At the ML-r²SCAN level, Ca2Mg2Zr2Sb8Pd3 in P4/mmm, tetragonal shows a predicted band gap of 0.0 eV.
At the ML-r²SCAN level, La2CdB6O13 in C2, monoclinic shows a predicted band gap of 5.1 eV.
At the ML-r²SCAN level, Ca2LaInN in Pmn2_1, orthorhombic shows a predicted band gap of 0.0 eV.
According to ML-r²SCAN+U, Li2CeCoF8 in Cmmm, orthorhombic has a predicted band gap of 0.6 eV.
At the ML-r²SCAN+U level, NiCuMn2O5 in P1, triclinic shows a predicted band gap of 0.3 eV.
According to ML-optB86b-vdW, BaSr3Pa4Ni4S12 in Cmcm, orthorhombic has a predicted band gap of 0.0 eV.
At the ML-r²SCAN+rVV10 level, Lu3Co3W2O13 in Ima2, orthorhombic shows a predicted band gap of 0.5 eV.
According to ML-r²SCAN, SrYMg5Zn10Ag7 in Pmmm, orthorhombic has a predicted band gap of 0.0 eV.
At the ML-r²SCAN+rVV10 level, Y4MgTe5 in I4/m, tetragonal shows a predicted band gap of 0.0 eV.
At the ML-r²SCAN level, LiAgSe in Pmn2_1, orthorhombic shows a predicted band gap of 1.0 eV.
At the ML-r²SCAN+rVV10 level, BaCa3Pt in Pmn2_1, orthorhombic shows a predicted band gap of 0.0 eV.
According to ML-r²SCAN, Zr2TcAu in Fm-3m, cubic has a predicted band gap of 0.0 eV.